Approximate values: calculated results with some random noise added.

Going by approximate r2SCAN+rVV10, the rigid work of separation for single-layer phosphorene on a Ru(10$\bar{1}$1) electrode (remark: the sheet didn't stay whole) should be 4.75 J/m2.
Using approximate r2SCAN meta-GGA, we find that the ΔE$_{m}$ ([0 0 1] direction) for vanadium migration by the interstitial mechanism in Si3N4 (P63/m, β-phase, charge +2, unpaired electrons: 3) is about 0.58 eV.
Note that the approximate HSE06 hybrid DFT E$_{bind}$ for neutral pair from neutral constituents (positive = bound) for the H$_{i}$-O$_{S}$ complex in 2H-tungsten disulphide (No. 194) is about 0.77 eV.
System: the V$_{Te}$-N$_{Te}$ complex in ZnTe (zinc telluride) (remark: N_Te–v_Te can rearrange into a lower defect; v_Te can rearrange into a lower defect); functional: approximate HSE06 hybrid DFT; E$_{bind}$ for neutral pair from neutral constituents (positive = bound): about 1.40 eV.
In this work, the E$_{F}$ − E$_{v}$ at the interface for Ti3Au on SiGe(110) (remark: this method failed its lab check) at the approximate r2SCAN with HSE06 band edges level is 0.31 eV.
Going by approximate r2SCAN meta-GGA, the ΔE$_{m}$ ([0 1 0] direction) for migration of the F$_{N}$–V$_{N}$ pair in orthorhombic disilicon dinitride oxide (No. 36, 3+ charge state) (remark: r2SCAN's barrier changed by -0.31 eV from the smaller supercell to the larger, so it may not be converged in the cell's size; The guest and the vacancy have formal charges of one sign, so they may repel, and be kept together only by the definition; At the highest saddle the closed shell isn't the lowest electronic state) should be about 4.28 eV.
For tetragonal Y$_{2}$BiO$_{2}$(101) on cubic NiAl(110), approximate r2SCAN+rVV10 gives the W$_{sep}$ as about 1.31 J/m2.
